ML-r2SCAN+U shifted to the HSE06 gap predicts that RbSn2Ni2F11 (I4/mmm) has an ordinary-ray index of refraction at a wavelength of 589 nm of 1.57.
ML-r2SCAN+rVV10 shifted to the HSE06 gap predicts that rhombohedral InK2CsCl6 (R3) has an ordinary-ray index of refraction at a wavelength of 589 nm of 1.65.
ML-r2SCAN+rVV10 shifted to the HSE06 gap predicts that rhombohedral TlKB2Cl8 (R-3) has an ordinary-ray index of refraction at a wavelength of 589 nm of 1.78.
ML-r2SCAN+U shifted to the HSE06 gap predicts that LiInUBr6 (P-31c) has an ordinary-ray index of refraction at a wavelength of 589 nm of 2.05.
ML-r2SCAN+rVV10 shifted to the HSE06 gap predicts that Zn3Si2HgSe2S6 (I-4) has an ordinary-ray index of refraction at a wavelength of 589 nm of 2.57.
ML-r2SCAN+U shifted to the HSE06 gap gives trigonal CrFe3Mg2O8 (P31c) an ordinary-ray index of refraction at a wavelength of 589 nm of 2.15.
ML-r2SCAN shifted to the HSE06 gap gives hexagonal Zn2CuCa2P3 (P6_3/mmc) an ordinary-ray index of refraction at a wavelength of 589 nm of 3.53.
ML-r2SCAN shifted to the HSE06 gap+SOC predicts that tetragonal ordered Ba0.2Ca0.8Te (I4/mmm) has an ordinary-ray index of refraction at a wavelength of 589 nm of 2.64.
ML-r2SCAN+rVV10 shifted to the HSE06 gap predicts that KNiPSe4 (I4/mcm) has an ordinary-ray index of refraction at a wavelength of 589 nm of 2.32.
ML-r2SCAN shifted to the HSE06 gap gives rhombohedral IrCe3K4S8 (R-3m) an ordinary-ray index of refraction at a wavelength of 589 nm of 2.46.
ML-r2SCAN shifted to the HSE06 gap predicts that trigonal Ca2GeS3 (P-3m1) has an ordinary-ray index of refraction at a wavelength of 589 nm of 2.87.
ML-r2SCAN+rVV10 shifted to the HSE06 gap gives tetragonal Pa2RbKH4Se4 (I4/m) an ordinary-ray index of refraction at a wavelength of 589 nm of 2.73.
ML-r2SCAN+U shifted to the HSE06 gap predicts that rhombohedral MnRb4F6 (R-3c) has an ordinary-ray index of refraction at a wavelength of 589 nm of 1.45.
ML-r2SCAN+U+rVV10 shifted to the HSE06 gap gives tetragonal Mn2Rb3At7 (I4/mmm) an ordinary-ray index of refraction at a wavelength of 589 nm of 2.17.
ML-r2SCAN+U shifted to the HSE06 gap predicts that Sr3U2VO9 (P-3m1) has an ordinary-ray index of refraction at a wavelength of 589 nm of 2.39.
ML-r2SCAN+rVV10 shifted to the HSE06 gap predicts that rhombohedral HgK2Cs2Sb2 (R-3m) has an ordinary-ray index of refraction at a wavelength of 589 nm of 2.56.